Approximate values from a learned model for materials that may not exist (not calculations)

Compound & Symmetry & System & Theory & E_f [eV] \\
\hline
Nb2Pt3S8 & Pbam & neutral Pt vacancy, Pt-rich & ML-DFT-r2SCAN & 2.61 \\
Tl6ZnSe4S9 & Pnma & neutral S vacancy defect (VS), in the sulfur-rich limit & ML-DFT-r2SCAN & 0.38 \\
C20H16 & P-1 & neutral H vacancy defect (VH), in the hydrogen-rich limit & ML-DFT-r2SCAN & 1.90 \\
Sm3CrTeO6S3 & P6_3/m & neutral Sm vacancy defect (VSm), in the samarium-rich limit & ML-DFT-r2SCAN & 10.78 \\